InP/Al0.6875Ga0.3125As0.75Sb0.25 on GaAs(001); ML-HSE06+SOC (remark: this method failed a lab check); conduction band offset ΔE$_{c}$ (positive if lower in the first layer): 0.42 eV